Estimated by a model fitted to DFT

1. monoclinic ZrO2, Ca_Zr substitution next to a Sn atom occupying a Zr site: estimated HSE06 binding energy associated with Ca_Zr(-2) + Sn_Zr(0) → Ca_Zr–Sn_Zr(-2) 0.16 eV
2. Y2O3 [Ia-3], Cl on O moving with a neighbouring V_O [+1], bixbyite: ML-r2SCAN migration barrier 2.83 eV
3. 4H-SiC, Ba_Si-Be_Si pair: ML-estimated HSE06 complex binding energy with E_F at the valence band's top 1.95 eV
4. baddeleyite-type HfO2, single Ba atom replacing Hf directly beside Na at a site normally held by Hf: estimated HSE06 (remark: shallow levels aren't counted) energy of the -1/-3 transition above the valence band top 1.89 eV
5. fluorite CaF2, I(F) diffusing via V(F) with charge -1: ML-estimated r2SCAN energy barrier for diffusion (excluding formation) 2.82 eV
6. orthorhombic YF3, Cd atom at an interstitial site [+2]: surrogate r2SCAN diffusion barrier 1.43 eV
7. rutile GeO2 [P42/mnm, No. 136], vanadium interstitial migration, charge state +2: ML-r2SCAN meta-GGA migration barrier 1.31 eV
8. molybdenite (MoS2) [P63/mmc], nearest-neighbor pair of a Ti atom occupying a Mo site and a Be atom occupying a Mo site: ML-estimated HSE06 neutral complex dissociation energy 0.63 eV